Estimates for ideal, clean interfaces

Calculations on Sc5Ge3(10-10) grown on Hf5Al3N(10-10) with estimated r2SCAN+rVV10 yield a work of interfacial separation of 3.7 J m⁻².

With estimated r2SCAN+rVV10, we obtain for BaAu2O4(112) grown on yttrium platinum antimonide (110) a work of interfacial separation of 3.7 J m⁻².